Learned estimates of DFT results for materials that may not exist (not calculations).

[ML-r2SCAN+rVV10] amorphous N71Si19Hf10 oxide (remark: a learned potential made the glass): elastic modulus (E) = 47 GPa